# Surrogate-model predictions for known or invented materials (not calculations)

According to ML-r2SCAN+rVV10, glassy C43S32H25 (ρ = 1.830 g/cm³) (remark: a learned potential made the glass) has an energy of formation of 0.14 eV per atom.
According to ML-r2SCAN+rVV10, glassy (ZnO)0.71(HfO2)0.197(Ga2O3)0.093 (remark: a learned potential made the glass) has an energy of formation of -2.13 eV per atom.